# Predictions of a model fitted to DFT for materials that may not exist (not calculations)

We ran ML-r²SCAN on amorphous Co59Nb20Ge16Al5 (remark: a learned potential made the glass) and found that its ρ is 8.5 g cm⁻³.